Within ML-LDA, cubic Pd₇Ti in Fm-3m, No. 225 is found to have a compression modulus of 223 GPa.
trigonal Ca₁₂Zn₅Ga₄Au₃ in P-3m1, No. 164 was studied in ML-r²SCAN, where its compression modulus equals 41.1 GPa.
tetragonal In₃Fe₂₆Sn₆Pt₁₃ in P-4, No. 81 was studied in ML-LDA, where its compression modulus equals 184 GPa.
Within ML-r²SCAN, trigonal CdPt₂Se₃ in P-3m1, No. 164 is found to have a compression modulus of 72 GPa.